Surrogate-model predictions

crystal	space group	system	theory	remark	result
fluorite-type calcium difluoride	-	interstitial Y diffusion, charge state +1	ML-r²SCAN	-	migration barrier 1.6 eV
tetragonal zirconium(IV) oxide	-	interstitial Cr diffusion, charge state +3	estimated r²SCAN	-	migration barrier 2.55 eV
α-quartz silicon(IV) oxide	No. 154	Sr_Si–Ga_O pair	surrogate HSE06	-	Eb for EF at the CBM (energy released on pairing) -0.77 eV
hafnon (hafnium(IV) silicate)	-	Zr_Si–Mg_Si pair	surrogate HSE06	-	Eb for (Mg_Si–Zr_Si)^+2 from Mg_Si^+2 + Zr_Si^0 (energy released on pairing) 0.29 eV
wurtzite GaN	P63mc	Zn on Ga's site next to interstitial Cl	ML-HSE06	shallow levels aren't counted	trap level Et − Ev (+1/0) 0.02 eV
SnO	P4/nmm	Mg migration by the interstitial mechanism, tetragonal, charge +2	estimated r²SCAN	-	migration barrier 0.64 eV
zircon-type ZrSiO4	-	interstitial Hf diffusion, charge state +4	ML-estimated r²SCAN	-	migration barrier 1.42 eV
zinc blende SiGe	-	Fe_i–Cu_i pair, ordered alloy structure	surrogate HSE06	shallow levels aren't counted	trap level Et − Ev (+1/0) 0.91 eV